## Cr6Rh5 (I4/mmm)
ML-DFT-r2SCAN results
energy of the lowest non-ferromagnetic order relative to the ferromagnetic state: -229 meV per magnetic atom

## La2IrNC (#123)
ML-DFT-r2SCAN results
SOC-corrected cohesive energy: 6.22 eV/atom